Estimated by a model fitted to DFT

{"compound": "C2/m yttrium disilicate (110)/R-3m yttrium oxyfluoride (01-12)", "method": "estimated r2SCAN+rVV10", "work of separation W_sep [J/m^2]": 1.59}
{"compound": "Pnnm Ti2Se(100)/F-43m LiAlGe(110)", "method": "estimated r2SCAN+rVV10", "remark": "this method failed a lab check: work of separation", "work of separation W_sep [J/m^2]": 1.83}
{"compound": "P4/nmm barium hydride chloride (001)/P4/mmm potassium tetrachloroplatinate (001)", "method": "estimated r2SCAN+rVV10", "work of separation W_sep [J/m^2]": 0.12}
{"compound": "iron(110) deposited on corundum-type alumina(11−20)", "method": "estimated r2SCAN+rVV10", "remark": "this method failed a lab check: a work of adhesion's change between two substrates", "work of separation W_sep [J/m^2]": 1.99}
{"compound": "Pnma calcium hydride (001)/P-3m1 Cs2PtC2(10-10)", "method": "estimated r2SCAN+rVV10", "work of separation W_sep [J/m^2]": 0.55}
{"compound": "Fm-3m rhodium(110)/Ama2 Sr2GeSe4(010)", "method": "estimated r2SCAN+rVV10", "remark": "this method failed a lab check: work of separation", "work of separation W_sep [J/m^2]": 1.57}
{"compound": "Pm-3m MgAu(111) on R-3m Bi(0001)", "method": "estimated r2SCAN+rVV10", "work of separation W_sep [J/m^2]": 0.93}
{"compound": "Im-3m niobium(110)/Cmcm SrSn(111)", "method": "estimated r2SCAN+rVV10", "work of separation W_sep [J/m^2]": 1.97}
{"compound": "R-3c alumina(0001)/Pnma barium chloride (001)", "method": "estimated r2SCAN+rVV10", "work of separation W_sep [J/m^2]": 1.26}
{"compound": "P6/mmm yttrium disilicide (11-20)/P-62m Pd2Ge(10-10)", "method": "estimated r2SCAN+rVV10", "work of separation W_sep [J/m^2]": 2.32}
{"compound": "platinum(111) deposited on potassium chloride (110)", "method": "estimated r2SCAN+rVV10", "remark": "this method failed a lab check: a work of adhesion's change between two substrates", "work of separation W_sep [J/m^2]": 0.62}
{"compound": "P-3m1 discandium carbide (0001)/C2/c LiTa3O8(110)", "method": "estimated r2SCAN+rVV10", "remark": "this method failed a lab check: work of separation", "work of separation W_sep [J/m^2]": 2.32}
{"compound": "Pm-3m RbCaF3(110) on Immm RbO(011)", "method": "estimated r2SCAN+rVV10", "work of separation W_sep [J/m^2]": 0.24}
{"compound": "Fm-3m cobalt(111)/Fm-3m vanadium dihydride (110)", "method": "estimated r2SCAN+rVV10", "work of separation W_sep [J/m^2]": 3.63}
{"compound": "R-3c aluminum fluoride (0001)/Fd-3m germanium(100)", "method": "estimated r2SCAN+rVV10", "work of separation W_sep [J/m^2]": 0.57}
{"compound": "Fm-3m cadmium fluoride (110)/P42/mnm tin dioxide (100)", "method": "estimated r2SCAN+rVV10", "work of separation W_sep [J/m^2]": 1.26}
{"compound": "Pmn21 copper zinc silicon sulfide (010)/R-3m calcium cyanamide (11-20)", "method": "estimated r2SCAN+rVV10", "work of separation W_sep [J/m^2]": 0.5}
{"compound": "P-31m ditantalum nitride (10-10)/P63/mmc rhenium(10-11)", "method": "estimated r2SCAN+rVV10", "work of separation W_sep [J/m^2]": 4.78}
{"compound": "F-43m beryllium sulfide (111)B/R-3m KDyS2(0001)", "method": "estimated r2SCAN+rVV10", "work of separation W_sep [J/m^2]": 0.38}
{"compound": "R-3m B6As(0001) on Fm-3m HfO2(111)", "method": "estimated r2SCAN+rVV10", "work of separation W_sep [J/m^2]": 2.23}
{"compound": "P63/mmc Ti2AlN(0001)/I4/mcm ditantalum silicide (101)", "method": "estimated r2SCAN+rVV10", "work of separation W_sep [J/m^2]": 4.19}
{"compound": "Fd-3m C(110) on R-3m TlSbTe2(10-14)", "method": "estimated r2SCAN+rVV10", "work of separation W_sep [J/m^2]": 1.53}
{"compound": "P63/mmc strontium(10-10)/I41/amd scandium vanadate (101)", "method": "estimated r2SCAN+rVV10", "remark": "this method failed a lab check: work of separation", "work of separation W_sep [J/m^2]": 1.72}
{"compound": "Fd-3m YPt2(100)/Fm-3m zirconium dodecaboride (100)", "method": "estimated r2SCAN+rVV10", "work of separation W_sep [J/m^2]": 3.89}